Estimates from a network trained on simulations for possibly hypothetical materials:

ML-r²SCAN run on Zr2Rh5Si (Pbam) finished: solar energy absorption of an opaque layer = 46 %
ML-r2SCAN+rVV10 run on Se2BiO (R3m) finished: solar energy absorption of an opaque layer = 62 %